Task: estimate the ML-r²SCAN+rVV10 result for amorphous Ge66Zr30Ba4 oxide (remark: a learned potential made the glass).
Answer: formation energy -2.34 eV atom⁻¹

Q: What does ML-r²SCAN+rVV10 give for Ga29As37Te34 glass (remark: a learned potential made the glass)?
A: The formation energy is -0.15 eV atom⁻¹.

Task: estimate the ML-r²SCAN+rVV10 result for P0.78Sr0.22O0.726N0.963 glass (remark: a learned potential made the glass).
Answer: formation energy -1.67 eV atom⁻¹

Q: What does ML-r²SCAN+rVV10 give for (In2O3)0.632(WO3)0.246(Ta2O5)0.123 glass (remark: a learned potential made the glass)?
A: The formation energy is -2.10 eV atom⁻¹.

Q: What does ML-r²SCAN+rVV10 give for (SrO)0.742(La2O3)0.195(Nb2O5)0.063 glass (remark: a learned potential made the glass)?
A: The formation energy is -3.22 eV atom⁻¹.

Task: estimate the ML-r²SCAN+rVV10 result for amorphous Ga11La4Te85 (remark: a learned potential made the glass).
Answer: formation energy -0.08 eV atom⁻¹

Task: estimate the ML-r²SCAN+rVV10 result for amorphous Zn52Sn37In6Si5 oxide (remark: a learned potential made the glass).
Answer: formation energy -1.75 eV atom⁻¹

Q: What does ML-r²SCAN+rVV10 give for (SiO2)0.633(CaO)0.306(P2O5)0.02(TiO2)0.041 glass (remark: a learned potential made the glass)?
A: The formation energy is -3.09 eV atom⁻¹.